Estimated by a model fitted to DFT

crystal; symmetry; system; theory; remark; charge-state transition level (+1/0) referenced to the VBM [eV]
rutile TiO2; No. 136; S_O-Cu_Ti associate; ML-predicted DFT-HSE06; shallow levels aren't counted; 1.6